Machine-learning estimates, not calculations

Calculations on a MgAg(100)/La2SiO5(010) stack with surrogate r2SCAN+rVV10 (remark: this method failed a lab check: work of separation) yield an interfacial work of separation of 0.89 J/m2.